C22H26ZnN4O6 in P-1
functional: ML-r2SCAN+rVV10
effective mass of holes: 11.5 m₀

SrAl4O7 in P63/m, (10-10) surface
functional: ML-r2SCAN
VBM depth below vacuum: 5.78 eV

Pt3Sn(111) on Ti-terminated Ti3AlC2(0001)
functional: ML-r2SCAN+rVV10
remark: this method failed a lab check
ideal work of separation (W_sep): 5.08 J/m²

SrBeSi in P6_3/mmc, (10-12) face
functional: ML-r2SCAN
work function Φ: 3.19 eV

Pd3Ga2Si4 in C2/m
functional: ML-r2SCAN
bulk modulus B: 126 GPa

Ho2Au in Pnma
functional: ML-PBEsol+SOC
electrical resistivity at 300 K: 96 uOhm cm

a-Sb0.35Te0.29Si0.23Ge0.13
functional: ML-r2SCAN+rVV10
remark: a learned potential made the glass
modulus of elasticity: 32.8 GPa

Ca3IrS6 in P2_1/c, (010) face, from the bulk band edges
functional: ML-r2SCAN
VBM depth below vacuum: 5.64 eV

BaCa2Si2Al3 in P6_3/mmc
functional: ML-r2SCAN
plasma frequency ωp: 2.83 eV

P-4m2 InGaAs2(100) [zincblende (110)] on R-3m Sb2Te2Se(0001)
functional: ML-r2SCAN+rVV10
remark: this method failed a lab check
separation work: 0.29 J/m²

AuRh2P2 in C2/c, (11-1) face
functional: ML-r2SCAN
work function Φ: 5.00 eV

ScAlO3 in R-3c, F on O's site, in the growth that favours it most
functional: ML-r2SCAN with HSE06 band edges
remark: further charges may be stable
defect formation energy at mid-gap: -0.59 eV

bilayer of Au2S3O10
functional: ML-r2SCAN+rVV10
remark: this method failed a lab check
interfacial work of separation: 0.254 J/m²

ScRh2Si2Mg in I4/mmm, neutral Sc vacancy, Sc-rich
functional: ML-r2SCAN
formation enthalpy: 3.59 eV

CsBaPSe4 in C2/c
functional: ML-r2SCAN+rVV10
modulus of elasticity in shear: 8.2 GPa

LiAgPuCl6 in P-31c
functional: ML-r2SCAN+U+rVV10 and HSE06
ε∞: 3.71

Rb3HBrCl in P21/m
functional: ML-HSE06
estimated energy gap: 4.35 eV

SrIr2Ge2 in I4/mmm
functional: ML-r2SCAN
plasma frequency ωp: 4.03 eV

a-La0.77Ba0.12Si0.11O1.5
functional: ML-r2SCAN
remark: a learned potential made the glass
static dielectric constant: 22.9

In0.9375Ga0.0625As0.9375Sb0.0625/In0.875Ga0.125As0.6875P0.3125, strained to InP (001)
functional: ML-HSE06+SOC
remark: this method failed a lab check
barrier height for holes going from the first layer to the second layer: 0.28 eV

Ir(111) contact to Bi2Se3 monolayer
functional: ML-r2SCAN+rVV10
ideal work of separation (unrelaxed): 1.30 J/m²

La4MgIn2 in R-3m
functional: ML-r2SCAN
enthalpy of formation: -0.38 eV atom⁻¹

orthorhombic lithium manganese dioxide
functional: ML-r2SCAN+U
remark: without LO-TO splitting
highest phonon wavenumber at q = 0 (without LO–TO splitting): 636 1/cm

Ti3Cu/a-Al2O3 gate stack
functional: ML-r2SCAN
remark: a learned potential made the glass; this method failed a lab check
effective work function (EWF): 3.76 eV